## Ba₃Hf₃Mg₃Se₁₁Te (Pbca, no. 61), (001) slab, from the bulk band edges
ML-r2SCAN results
valence band maximum below the vacuum level: 5.41 eV

## GeKO₅Ta (Pna2₁, no. 33), 300 K
ML-r2SCAN results
κL (isotopically pure): 1.78 W m⁻¹ K⁻¹

## H₂O₂Sr (F4̄3m, no. 216), (100) slab
ML-r2SCAN results
valence band maximum below the vacuum level: 5.14 eV

## Ni₄Rh₃Y₂Zn (P4̄m2, no. 115)
ML-r2SCAN results
compression modulus: 155 GPa

## AuBa₆N₃ (P2₁/m, no. 11)
ML-r2SCAN results
formation energy from the elements: -0.62 eV/atom

## Cs₄GeS₆W (Pn3̄m, no. 224)
ML-r2SCAN results
me*: 4.3 m0

## Bi₂SSe₂ (R3m, no. 160)
ML-HSE06 results
ε_inf: 13.7

## rubidium hydride (110)/strontium cyanamide (112̄0) heterojunction, fit 3
ML-r2SCAN+rVV10 with HSE06 band edges results
valence band lineup (RbH measured from SrCN₂): 0.19 eV

## B₂Ru₄Tl₃ (P4/mmm, no. 123), (210) slab
ML-r2SCAN results
workfunction: 4.19 eV

## Li2NiN2 (Ibam), (121) surface
ML-PBEsol results
surface energy per unit area: 0.71 J/m²

## a-SiO₂/a-HfO₂ interface with Nd–Sm oxide interlayer (cation ratio 75:25)
ML-r2SCAN results
remark: a learned potential made the glass; this method failed a lab check; the HfO2 is largely crystalline
ΔVth: -0.562 V

## CsHLa₃O₁₂Se (P1̄, no. 2)
ML-r2SCAN results
formation energy from the elements: -2.17 eV/atom

## AgIrS2 (Cc), S vacancy
ML-r2SCAN with HSE06 band edges results
remark: further charges may be stable
E(0/1+) - E_VBM: 0.28 eV

## interface between TiCu₂Al and silicon(001)
ML-r2SCAN with HSE06 band edges results
remark: this method failed a lab check
n-type Schottky barrier height: 0.28 eV

## GePtSe₄ (C2/m, no. 12)
ML-HSEsol results
predicted electronic band gap: 0.96 eV

## Al₂BaHfOs₃PtZr (Pmmn, no. 59), (001) slab
ML-r2SCAN results
surface energy per unit area: 0.17 J/m²

## Hf2Mg2Ti2Mo2Pt3 (P4/nmm)
ML-r2SCAN, quasi-harmonic to first order results
average linear CTE at room temperature (r2SCAN): 8.3 ppm/K

## molybdenum disilicide (110)/1L gallium telluride contact
ML-r2SCAN+rVV10 results
rigid work of separation: 0.81 J/m²

## Au₃La (Pmmn, no. 59), (100) slab
ML-PBEsol results
workfunction: 3.81 eV

## M'-HoO₄Ta, (010) slab
ML-r2SCAN results
surface energy per unit area: 0.83 J/m²

## CoRuSi₂Y₂ (P4̄m2, no. 115)
ML-r2SCAN results
Drude plasma frequency: 3.16 eV

## Pt₇Si₄Y₃ (P2₁/c, no. 14)
ML-r2SCAN results
predicted electronic band gap: 0.00 eV

## Pd with Sb in solid solution (600 K)
ML-r2SCAN results
free energy of grain boundary segregation: -0.36 eV

## Ti3GeO8 (P-43m)
ML-DD-r2SCANH with spin-orbit coupling results
predicted electronic band gap: 4.23 eV